{"compound": "LaPd₃S₄", "space_group": "Pm-3n", "method": "ML-r2SCAN meta-GGA", "mean interband ε2 from 800 to 2500 nm": 7}
{"compound": "NdRh2Ag2C", "space_group": "I4/mmm", "method": "ML-r2SCAN meta-GGA", "mean interband ε2 from 800 to 2500 nm": 24}
{"compound": "LaNiGe3", "space_group": "I4mm", "method": "ML-r2SCAN meta-GGA", "mean interband ε2 from 800 to 2500 nm": 36}
{"compound": "Sr2Pd4As3", "space_group": "I-4m2", "method": "ML-r2SCAN meta-GGA", "mean interband ε2 from 800 to 2500 nm": 23}
{"compound": "Y₃CuNi₈", "space_group": "R3m", "method": "ML-r2SCAN meta-GGA", "mean interband ε2 from 800 to 2500 nm": 51}
{"compound": "Sc₄SrInGa₂", "space_group": "R-3m", "method": "ML-r2SCAN meta-GGA", "mean interband ε2 from 800 to 2500 nm": 27}
{"compound": "CaSc₄Rh₅", "space_group": "P4/mmm", "method": "ML-r2SCAN meta-GGA", "mean interband ε2 from 800 to 2500 nm": 40}
{"compound": "Sr₂CuAu₇", "space_group": "P-4m2", "method": "ML-r2SCAN meta-GGA", "mean interband ε2 from 800 to 2500 nm": 30}
{"compound": "Y₆NbTe₃S₂", "space_group": "C2/m", "method": "ML-r²SCAN+rVV10", "mean interband ε2 from 800 to 2500 nm": 19}
{"compound": "Ba₂Hg₃Co₇O₁₄", "space_group": "C2/m", "method": "ML-r2SCAN meta-GGA", "mean interband ε2 from 800 to 2500 nm": 3}
{"compound": "CaNb₁₂Si₁₈Ni₇", "space_group": "P2/m", "method": "ML-r2SCAN meta-GGA", "mean interband ε2 from 800 to 2500 nm": 38}
{"compound": "Ca₂NiIr₃In₄", "space_group": "P-4m2", "method": "ML-r2SCAN meta-GGA", "mean interband ε2 from 800 to 2500 nm": 43}